Approximate values from a learned model.

Crystal; Symmetry; Method; Reflectivity at 650 nm [%]
LaCaMg2Ag4; R-3m; ML-r²SCAN; 68.4